The ML-estimated lowest direct gap of Sr0.4Mg0.6O has a value of 6.2 electron-volts.